| crystal | space group | method | result |
|---|---|---|---|
| IrSbS4 | C2/m | ML-r²SCAN and r²SCAN+rVV10 | electronic dielectric constant 10 |
| GaPbCsF6 | P312 | ML-r2SCAN | optical dielectric constant calculated with r2SCAN 2.2 |